Rough figures, taken from calculations and perturbed at random

Calculations on the (C(O) + Ga(Hf)) complex in ordered Hf0.5Zr0.5O2 (Pc) (modeled as an ordered alloy) with approximate DFT-HSE06 (remark: the host may rearrange around C_O(+4)) yield a binding energy of the complex for (C(O)–Ga(Hf))[3+] formed from C(O)[4+] + Ga(Hf)[-] (positive = bound) of 2.65 eV.

With approximate DFT-HSE06, we obtain for the (O(N) + H(i)) complex in aluminum nitride (AlN) a binding energy of the complex for (O(N)–H(i))[2+] formed from O(N)[+] + H(i)[+] (positive = bound) of -0.78 eV.

With approximate DFT-HSE06, we obtain for Lu on Hf's site next to interstitial F in monoclinic HfO2 (P21/c) (remark: Lu_Hf–F_i(0) can rearrange into a lower defect; the host may rearrange around Lu_Hf–F_i(0); Lu_Hf–F_i can rearrange into a lower defect; the host may rearrange around F_i(0); F_i can rearrange into a lower defect) a binding energy of the complex for neutral pair from neutral constituents (positive = bound) of 0.74 eV.

With approximate DFT-HSE06, we obtain for the (F(O) + S(O)) complex in zinc oxide (ZnO) a binding energy of the complex for EF at midgap (positive = bound) of 0.14 eV.

With approximate DFT-HSE06, we obtain for the (Al(Zr) + Cl(O)) complex in monoclinic O2Zr (P2_1/c) a binding energy of the complex for EF at the CBM (positive = bound) of 1.42 eV.

With approximate DFT-HSE06, we obtain for the (C(Al) + Ca(Al)) complex in alpha-Al2O3 (R-3c) (remark: the host may rearrange around C_Al–Ca_Al(+2)) a binding energy of the complex for (C(Al)–Ca(Al))[2+] formed from C(Al)[+] + Ca(Al)[+] (positive = bound) of 0.93 eV.

With approximate DFT-HSE06, we obtain for the (Al(Ga) + Zr(Ga)) complex in monoclinic Ga2O3 a binding energy of the complex for EF at midgap (positive = bound) of 0 eV.

Calculations on the (Y(Hf) + V(O)) complex in HfO4Si (I4_1/amd) with approximate DFT-HSE06 yield a binding energy of the complex for EF at the VBM (positive = bound) of 0.29 eV.

Calculations on the (B(Si) + Na(i)) complex in Si with approximate DFT-HSE06 yield a binding energy of the complex for neutral pair from neutral constituents (positive = bound) of 2.01 eV.

With approximate DFT-HSE06, we obtain for substitutional vanadium on the Si site neighboring a H interstitial defect in 4H-CSi a binding energy of the complex for (vanadium(Si)–H(i))[-] formed from vanadium(Si)[0] + H(i)[-] (positive = bound) of 1.04 eV.

With approximate DFT-HSE06, we obtain for the (Mo(In) + Zn(In)) complex in bixbyite In2O3 a binding energy of the complex for (Mo(In)–Zn(In))[+] formed from Mo(In)[2+] + Zn(In)[-] (positive = bound) of 1.1 eV.

Calculations on the (Mg(Si) + V(O)) complex in low quartz (O2Si) with approximate DFT-HSE06 yield a binding energy of the complex for (Mg(Si)–V(O))[2-] formed from Mg(Si)[2-] + V(O)[0] (positive = bound) of 0.77 eV.

With approximate DFT-HSE06, we obtain for the (La(Ca) + Y(Ca)) complex in fluorite CaF2 (remark: the host may rearrange around La_Ca–Y_Ca(0)) a binding energy of the complex for neutral pair from neutral constituents (positive = bound) of 1.02 eV.

Calculations on the (As(N) + Li(Ga)) complex in gallium nitride (GaN) with approximate DFT-HSE06 (remark: As_N–Li_Ga(+2) can rearrange into a lower defect; As_N–Li_Ga(+2) has rearranged away from the named sites; As_N–Li_Ga can rearrange into a lower defect) yield a binding energy of the complex for (As(N)–Li(Ga))[2+] formed from As(N)[+] + Li(Ga)[+] (positive = bound) of 4.13 eV.

With approximate DFT-HSE06, we obtain for interstitial H next to interstitial H in wurtzite BeO (P63mc) a binding energy of the complex for neutral pair from neutral constituents (positive = bound) of 3.61 eV.

Calculations on the (Ti(Si) + H(i)) complex in β-N4Si3 (P6_3/m) with approximate DFT-HSE06 (remark: some electrons of Ti_Si–H_i(-3) may be the host's own) yield a binding energy of the complex for EF at the CBM (positive = bound) of -0.43 eV.

Calculations on the (Ga(As) + S(As)) complex in gallium arsenide (GaAs) with approximate DFT-HSE06 yield a binding energy of the complex for (Ga(As)–S(As))[-] formed from Ga(As)[2-] + S(As)[+] (positive = bound) of 0.67 eV.

With approximate DFT-HSE06, we obtain for the (W(In) + Zn(Ga)) complex in indium gallium zinc oxide (InGaZnO4) (P2/m) (modeled as an ordered alloy) a binding energy of the complex for (W(In)–Zn(Ga))[0] formed from W(In)[+] + Zn(Ga)[-] (positive = bound) of 0.44 eV.

With approximate DFT-HSE06, we obtain for the (Si(Ge) + V(Ge)) complex in argutite (GeO2) (remark: Si_Ge–v_Ge can rearrange into a lower defect; v_Ge can rearrange into a lower defect) a binding energy of the complex for (Si(Ge)–V(Ge))[3-] formed from Si(Ge)[0] + V(Ge)[3-] (positive = bound) of 0.7 eV.